Rough figures, taken from calculations and perturbed at random

When interstitial O next to interstitial O in 4H-SiC (P63mc) is calculated with approximate hybrid DFT (HSE06), the binding energy of the complex for neutral defects (isolated defects minus complex) is 1.33 eV. When the N_O–N_O pair in ferroelectric orthorhombic HfO₂ is calculated with approximate hybrid DFT (HSE06), the binding energy of the complex for (N_O-N_O)⁺³ from N_O⁺¹ + N_O⁺² (isolated defects minus complex) is 2.59 eV. When the Zn_Al–Ti_Al pair in alpha-Al₂O₃ is calculated with approximate hybrid DFT (HSE06), the ε(+1/0) − Ev is 0.31 eV. When the Oᵢ–Zr_Si pair in low quartz (SiO₂) is calculated with approximate hybrid DFT (HSE06), the binding energy of the complex for (Zr_Si-Oᵢ)⁻² from Zr_Si⁰ + Oᵢ⁻² (isolated defects minus complex) is 1.03 eV. When the Ta_Hf–Al_Zr pair in monoclinic ordered Hf₀.₅Zr₀.₅O₂ (Pc, #7) (chemically ordered alloy) is calculated with approximate hybrid DFT (HSE06) (remark: the host may rearrange around Al_Zr–Ta_Hf(+2); the host may rearrange around Al_Zr(+1)), the binding energy of the complex for (Al_Zr-Ta_Hf)⁺² from Al_Zr⁺¹ + Ta_Hf⁺¹ (isolated defects minus complex) is -0.11 eV. We ran approximate hybrid DFT (HSE06) on the Ge_Zr–Al_Zr pair in monoclinic ZrO₂ (P2₁/c, #14) (remark: the host may rearrange around Al_Zr–Ge_Zr(+1); the host may rearrange around Al_Zr–Ge_Zr(+2)) and found that its ε(+2/+1) − Ev is -0.42 eV. When Ge on Si's site next to Si on N's site in β-Si3N4 (P63/m) is calculated with approximate hybrid DFT (HSE06) (remark: Ge_Si–Si_N can rearrange into a lower defect), the binding energy of the complex for (Ge_Si-Si_N)⁺² from Ge_Si⁰ + Si_N⁺² (isolated defects minus complex) is 2.37 eV. We ran approximate hybrid DFT (HSE06) on the Se_Si–As_Si pair in Si-I and found that its binding energy of the complex for neutral defects (isolated defects minus complex) is 0.71 eV.